Estimates, from a fitted model

# ML-estimated formation enthalpy [eV/atom]; ML-estimated bulk modulus [GPa]; ML-estimated average atomic volume [Å³]; ML-estimated highest optical mode frequency [wavenumbers]
Te₃Cr₄: -0.27 48.0 20.0 251
AlAs2: -0.37 63 21.1 365
In₀.₇₉Hf₀.₄F₃.₂₁: -3.11 35.9 15.78 622
PbBr4: -0.56 11.3 36.1 225
Lu₂₀Ir₁₁: -0.79 109 21.9 184
Ba₃Ru₂F₁₄: -3.06 45.8 14.94 635
MgAl₂Pd: -0.55 98 16.43 360
Mn₂N₆: 0.33 44.7 12.76 1956